Machine-learning estimates for possibly hypothetical materials (not simulated directly).

With ML-r2SCAN, we obtain for the (110) facet of Pr4TmPb3Ge (space group Cmc21) a work function of 3.33 eV.
With ML-r²SCAN+rVV10 with HSE06 band edges, we obtain for C2/m CoGe(100) on Pna21 BeSiN2(120) (remark: this method failed a lab check) a barrier height ΦBn of 3.63 eV.
With ML-PBEsol+U, we obtain for PbMn(PO4)2 (space group C2/m) an electronic dielectric constant of 5.03.
With ML-r2SCAN, we obtain for La in Al at 650 K a free energy of grain boundary segregation of -1.80 eV.